{"compound": "Al2Hf3N5", "space_group": "C2/m", "system": "(20-1) surface", "method": "ML-r²SCAN", "E_surf [J/m^2]": 1.5}
{"compound": "Pd(001)/BaO-terminated BaSnO3(001) interface", "method": "ML-r2SCAN+rVV10 with HSE06 band edges", "φ_Bn [eV]": 0.3}